Values estimated by a neural network for possibly hypothetical materials (not simulated directly):

The point defect V_W in W₂Se₃S (P3m1, no. 156) was studied in ML-r2SCAN+rVV10 with HSE06 band edges (remark: further charges may be stable), where its E(+/0) - E_VBM equals 0.1 eV.
Within ML-r2SCAN+rVV10, Fm-3m Pd(111) on P4/mmm NbIr(101) (remark: this method failed a lab check) is found to have a work of separation of 4.8 J/m2.
Within ML-r2SCAN, amorphous SiO2/HfO2 with an oxide layer of 50% Nb and 50% Pa (remark: a learned potential made the glass; this method failed a lab check; the HfO2 is largely crystalline) is found to have a threshold voltage shift of -0.20 V.
Within ML-r2SCAN with HSE06's shift, 38.8Al₂O₃·43.2HfO₂·12.9SiO₂·5Y₂O₃ glass (remark: a learned potential made the glass; this method failed a lab check) is found to have a predicted Tauc bandgap Eg of 5.9 eV.
Within ML-r2SCAN, the (010) surface of titanium zirconium boride Ti₂ZrB₂ (Cmmm, no. 65) is found to have a specific surface energy of 2.0 J/m2.
Within ML-r2SCAN+rVV10, Al₃₁Ge₃₀Se₃₉ glass (remark: a learned potential made the glass) is found to have a density of 4.2 g/cm^3.
Within ML-r2SCAN+rVV10, the (210) surface of vanadium scandium oxide VScO₃ (Pm3̄m, no. 221) is found to have a specific surface energy of 1.4 J/m2.
Within ML-r2SCAN+rVV10, Sb and Se on each other's sites in Ga4SnSb2Se (I-42m) (charge: 0) is found to have an energy required to interchange two atoms on nearby lattice sites of 0.0 eV.
Ho₂Rh₃Sn₅ intermetallic (Cmc2₁, no. 36) was studied in ML-r2SCAN, where its shear modulus equals 45 GPa.
Ac₂GaIn intermetallic (Fm3̄m, no. 225) was studied in ML-r2SCAN+rVV10, where its predicted Eg equals 0.0 eV.
Within ML-r2SCAN, non-crystalline Fe₅₆Co₂₉B₁₅ (remark: a learned potential made the glass; the modulus is about 15% above a fully relaxed glass's) is found to have a modulus of elasticity of 167 GPa.
Within ML-r2SCAN, Ba₂Rh₃Cu intermetallic (R3̄m, no. 166) is found to have a Drude plasma frequency of 3.1 eV.
48.1Ta₂O₅·51.9ZrO₂ glass was studied in ML-r2SCAN (remark: a learned potential made the glass), where its ε(0) equals 20.
The (101) surface of Sc5AuSb2 (Pbam) was studied in an ML model of the study of adsorption in HSE06 (starting from r2SCAN+rVV10's structures), where its DFT-HSE06 adsorption energy of atomic sulfur equals -3.7 eV.
The point defect Si_O in SiO₂ (I4̄2d, no. 122) was studied in ML-HSE06 (remark: further charges may be stable), where its E(0/-) - E_VBM equals 6.1 eV.
Within ML-r2SCAN+rVV10 with HSE06 band edges, Nd on Tb's site in KTbS2 (R-3m) (in the growth that favours it most) (remark: further charges may be stable) is found to have a defect formation energy with EF halfway between the VBM and CBM of 0.0 eV.
the gallium aluminum selenide GaAlSe₃ (Cmc2₁, no. 36) was studied in ML-r2SCAN, where its static dielectric constant equals 11.
The (110) surface of barium palladium antimonide Ba₂Pd₉Sb₃ (C2/c, no. 15) was studied in ML-r2SCAN, where its specific surface energy equals 0.9 J/m2.
Within ML-r2SCAN, the calcium lanthanum aluminum silicide Ca₁₀LaAl₂Si₇ (C2/m, no. 12) is found to have a Drude plasma frequency of 1.4 eV.
the LaGaO₃–LaAl₀.₂₅Ga₀.₇₅O₃ heterointerface on BaTiO₃(001) was studied in an ML model of a dielectric-dependent hybrid+SOC (remark: this method failed a lab check), where its valence band discontinuity ΔEv (positive if higher in the first layer) equals -0.1 eV.
The (001) surface of Al₂ZnGa₆Mo₂Os₅ (C2/m, no. 12) was studied in ML-r2SCAN, where its specific surface energy equals 1.9 J/m2.
Within ML-r2SCAN, Si₀.₅₉Ta₀.₂₄Y₀.₁₇O₁.₀₁₈N₀.₆₇₈ glass (remark: a learned potential made the glass) is found to have an energy of formation (E_form) of -2.2 eV atom⁻¹.
Within ML-r2SCAN+U, PbTi3O7 (R-3) is found to have a valence-band hole effective mass of 1.5 m0.
Within ML-r2SCAN, the (113̄) surface of Mg₆GePb₂N₆ (P2₁/c, no. 14) is found to have a specific surface energy of 0.8 J/m2.